Estimates, from a fitted model

# ML-estimated melting point [kelvins]; ML-estimated bulk modulus [GPa]; ML-estimated Young modulus [GPa]
Os₂As 2043 273 270
Dy₂₆Rh₈Au₉ 1353 79 64
Si₄B₄Ru 1736 190 332
CrPdCd 1362 110 114
Sr6Re4S2 1512 49.4 56
Yb₂Te₃ 1602 48.1 53
EuCu 901 30.7 38.1
Cu₄AuS₃ 1098 76 62
CoCu₂Te₂ 1082 63 70